Machine-learning estimates, not calculations

Within surrogate r2SCAN, the Zr interstitial carrying total charge +1 in SiC (4H) is found to have a migration barrier of 2.27 eV.
One Sr atom in place of a host Ga atom and the F_i defect side by side in wurtzite GaN was studied in estimated HSE06, where its binding energy of the +1 complex equals 0.99 eV.
Within ML-predicted HSE06, a complex of a Lu_Hf substitution and Mo replacing a Hf atom in ferroelectric orthorhombic HfO2 is found to have a neutral binding energy of 2.88 eV.
Nb on Al's site next to interstitial H in α-Al2O3 was studied in ML-predicted HSE06, where its binding energy of the complex formed via Nb_Al(+2) + H_i(+1) → Nb_Al–H_i(+3) equals -0.68 eV.